Estimates, from a fitted model

# ML-estimated indentation hardness [GPa]; ML-estimated enthalpy of formation [eV/atom]
Zr0.65Ta0.35B2, 21.9, -0.98
BiSnS, 0.74, -0.32
Te21Zn25, 1.00, -0.60
V4Al5ScBa4O23, 6.5, -3.13
La1.19Y0.01Ba2.7GaO7.31, 5.9, -2.91
Ti3Al0.6Ga0.4, 6.8, -0.30
Fe0.66Co0.34Pt, 2.73, -0.24
Bi1.1Ge0.9Pd, 3.32, -0.27
Os4Ho5Si14, 8.7, -0.66
ZrNbVIrO, 9.5, -1.40
BiMg, 1.02, -0.27
SnAl2BaS6, 3.47, -1.36
Ce6SrP6, 5.2, -1.62
Si2Ta3, 15.7, -0.57
C2Cr2CuZr, 10.0, -0.34
EuCeS3, 2.79, -2.30
BaLaAgS3, 2.16, -1.91
CNb0.56Zr0.44, 26.7, -0.91
Ta0.7W0.3C [Fm-3m], 15.6, -0.55
MnP2, 11.8, -0.46